Within ML-r2SCAN with HSE06 band edges, cobalt on the barium site in barium gold oxide (BaAu2O4) (space group I4_1/a) (remark: further charges may be stable) is found to have a (1+/0) CTL above the VBM of 0.8 eV.